Estimated by a model fitted to DFT

| Compound | Space group | System | Functional | Result |
|---|---|---|---|---|
| hexagonal BN | - | defect pair of Ba at the B position and Y at the B position | ML-HSE06 | E$_{bind}$ (positive means attraction) for $\mathrm{Ba_{B}}^{•}$ + $\mathrm{Y_{B}}^{×}$ -> ($\mathrm{Ba_{B}}$–$\mathrm{Y_{B}}$)$^{•}$ 1.75 eV |
| zinc-blende Si$_{0.5}$Ge$_{0.5}$ | - | defect pair of a Ge vacancy and a K interstitial, ordered arrangement of the alloy atoms | ML-HSE06 | E$_{bind}$ (positive means attraction) for neutral defects 1.72 eV |
| B1 MgO | - | defect pair of Sb at the Mg position and Zn at the Mg position | estimated HSE06 | E$_{bind}$ (positive means attraction) for Fermi energy at mid-gap 0.23 eV |
| baddeleyite-type HfO$_2$ | - | defect pair of Nb at the Hf position and Ta at the Hf position | estimated HSE06 | E$_{bind}$ (positive means attraction) for $\mathrm{Nb_{Hf}}$′ + $\mathrm{Ta_{Hf}}^{×}$ -> ($\mathrm{Nb_{Hf}}$–$\mathrm{Ta_{Hf}}$)′ 0.14 eV |
| monoclinic ZrO$_2$ | - | defect pair of Cd at the Zr position and a Zr vacancy | ML-predicted HSE06 | E$_{bind}$ (positive means attraction) for $\mathrm{Cd_{Zr}}$′ + $\mathrm{V_{Zr}}^{×}$ -> ($\mathrm{Cd_{Zr}}$–$\mathrm{V_{Zr}}$)′ 0.92 eV |
| zinc-blende GaAs | - | defect pair of Ca at the Ga position and S at the As position | ML-estimated HSE06 | E$_{bind}$ (positive means attraction) for Fermi energy at mid-gap 0.82 eV |
| wurtzite GaN | P63mc | Te on N's site next to a vacancy of N | ML-predicted HSE06 | E$_{bind}$ (positive means attraction) for $\mathrm{Te_{N}}^{•}$ + $\mathrm{V_{N}}$′ -> ($\mathrm{Te_{N}}$–$\mathrm{V_{N}}$)$^{×}$ 1.75 eV |
| alpha-Al$_2$O$_3$ | R$\bar{3}$c | defect pair of Sc at the Al position and Te at the O position | ML-HSE06 | E$_{bind}$ (positive means attraction) for $\mathrm{Sc_{Al}}^{×}$ + $\mathrm{Te_{O}}^{•}$ -> ($\mathrm{Sc_{Al}}$–$\mathrm{Te_{O}}$)$^{•}$ 0.62 eV |
| α-quartz SiO$_2$ | P3$_2$21 | defect pair of P at the O position and Zr at the Si position | ML-HSE06 | E$_{bind}$ (positive means attraction) for $\mathrm{P_{O}}$′ + $\mathrm{Zr_{Si}}^{×}$ -> ($\mathrm{P_{O}}$–$\mathrm{Zr_{Si}}$)′ 0.48 eV |
| zinc-blende GaP | F$\bar{4}$3m | defect pair of a Ga vacancy and a C interstitial | ML-predicted HSE06 | E$_{bind}$ (positive means attraction) for Fermi energy at the valence band edge 3.34 eV |
| ceria (CeO$_2$) | Fm$\bar{3}$m | defect pair of C at the O position and Zr at the Ce position | ML-predicted HSE06 | E$_{bind}$ (positive means attraction) for $\mathrm{C_{O}}^{••••}$ + $\mathrm{Zr_{Ce}}^{×}$ -> ($\mathrm{C_{O}}$–$\mathrm{Zr_{Ce}}$)$^{••••}$ 0.96 eV |
| hexagonal La$_2$O$_3$ | - | defect pair of Sn at the La position and a Cr interstitial | ML-HSE06 | E$_{bind}$ (positive means attraction) for neutral defects 1.74 eV |
| wurtzite AlN | P6$_3$mc | defect pair of Hf at the Al position and Sr at the Al position | ML-HSE06 | E$_{bind}$ (positive means attraction) for $\mathrm{Hf_{Al}}^{•}$ + $\mathrm{Sr_{Al}}$′ -> ($\mathrm{Hf_{Al}}$–$\mathrm{Sr_{Al}}$)$^{×}$ 0.64 eV |
| rhombohedral AlLaO$_3$ | - | defect pair of As at the La position and an Al vacancy | ML-HSE06 | E$_{bind}$ (positive means attraction) for neutral defects 3.81 eV |
| zinc-blende CdTe | F$\bar{4}$3m | defect pair of Mn at the Cd position and a Te vacancy | ML-HSE06 | E$_{bind}$ (positive means attraction) for $\mathrm{Mn_{Cd}}$′ + $\mathrm{V_{Te}}^{×}$ -> ($\mathrm{Mn_{Cd}}$–$\mathrm{V_{Te}}$)′ 0.43 eV |
| 4H-SiC | P63mc | Cl on C's site next to Sb on Si's site | ML-HSE06 | E$_{bind}$ (positive means attraction) for Fermi energy at mid-gap -0.49 eV |
| β-Ga2O3 | C2/m | K on Ga's site next to Ti on Ga's site | surrogate HSE06 | E$_{bind}$ (positive means attraction) for $\mathrm{K_{Ga}}^{•}$ + $\mathrm{Ti_{Ga}}^{•}$ -> ($\mathrm{K_{Ga}}$–$\mathrm{Ti_{Ga}}$)$^{••}$ 0.16 eV |
| zinc-blende ZnSe | F$\bar{4}$3m | defect pair of Li at the Zn position and Sb at the Zn position | estimated HSE06 | E$_{bind}$ (positive means attraction) for Fermi energy at mid-gap 0.49 eV |
| wurtzite ZnO | P63mc | Hf on Zn's site next to interstitial Be | ML-predicted HSE06 | E$_{bind}$ (positive means attraction) for $\mathrm{Hf_{Zn}}^{••}$ + $\mathrm{Be_{i}}^{••}$ + 2 e⁻ -> ($\mathrm{Hf_{Zn}}$–$\mathrm{Be_{i}}$)$^{••}$ -0.81 eV |
| ZrSiO4 | I41/amd | In on Zr's site next to P on Zr's site | ML-HSE06 | E$_{bind}$ (positive means attraction) for $\mathrm{In_{Zr}}$′ + $\mathrm{P_{Zr}}$′′′ -> ($\mathrm{In_{Zr}}$–$\mathrm{P_{Zr}}$)′′′′ -0.68 eV |
| diamond (C) | - | defect pair of a single vacancy and a Ni interstitial | ML-estimated HSE06 | E$_{bind}$ (positive means attraction) for $\mathrm{V_{C}}$′ + $\mathrm{Ni_{i}}$′ -> ($\mathrm{V_{C}}$–$\mathrm{Ni_{i}}$)′′ 6.01 eV |
| rutile TiO$_2$ | - | defect pair of a F interstitial and a Fe interstitial | surrogate HSE06 | E$_{bind}$ (positive means attraction) for $\mathrm{F_{i}}$′ + $\mathrm{Fe_{i}}^{×}$ -> ($\mathrm{F_{i}}$–$\mathrm{Fe_{i}}$)′ 0.17 eV |
| Si$_2$N$_2$O | Cmc2$_1$ | defect pair of Zn at the Si position and a Si vacancy | surrogate HSE06 | E$_{bind}$ (positive means attraction) for $\mathrm{Zn_{Si}}$′′ + $\mathrm{V_{Si}}$′′ -> ($\mathrm{Zn_{Si}}$–$\mathrm{V_{Si}}$)′′′′ -1.22 eV |
| Si-I | - | defect pair of a H interstitial and a Ni interstitial | surrogate HSE06 | E$_{bind}$ (positive means attraction) for Fermi energy at the conduction band edge 0.6 eV |